A fitted model's guesses for real and hypothetical materials (not calculations).

When V3GaTi2 in P4/mmm is calculated with ML-r2SCAN, the volume is 15 A^3/atom.